Approximate values from a learned model for real and hypothetical materials

[ML-r2SCAN+rVV10] Mg2Ga2S5 (P-3m1), (01-12) surface: E_vac − E_VBM = 5.84 eV
[ML-r2SCAN] double perovskite NaCa₂IO₆, (010) facet: E_vac − E_VBM = 6.25 eV